Estimates, from a fitted model

For each compound: ML-estimated energy gap [electronvolts]; ML-estimated indentation hardness [GPa]; ML-estimated highest phonon frequency [cm⁻¹]; ML-estimated bulk modulus [gigapascals]; ML-estimated thermal conductivity k [W/(m K)]
BaP1.7Ta0.3O6 | 5.4 4.71 1200 53 1.96
CuIn0.94Al0.06Se2 | 1.1 2.29 280 57 3.57
Ag2Ga2SiS6 | 3.1 3.36 540 48 0.63
Te0.45Se0.55 | 1.1 0.89 200 18 1.55
CuIn0.12Nd0.88Te2 (I-42d) | 0.9 2.04 180 52 0.97
InTmSe3 | 1.7 2.08 230 38 1.22
CeTmTe3 | 0.65 1.86 170 52 0.80
In2HgSe3.76S0.24 | 1.4 1.40 280 34 1.04
CuGa0.9In0.1Se2 | 1.6 3.24 260 65 3.95
I2O7Sm2Ta2 | 3.0 5.4 770 80 1.68
Sr3Sb0.5Os0.5N0.92O0.06 | 0.64 3.53 400 50 1.02
BeCdSn2P4 (I-42m) | 1.5 6.1 540 72 5.1
Mg0.53Zn0.47O | 4.6 6.5 590 140 13.9
I6S2Sn5 | 1.8 0.51 230 19 0.442
Si0.85Ge0.15O2 | 7.5 10.3 1200 46 3.86
NaSc(PTe3)2 | 1.0 1.45 440 22 1.04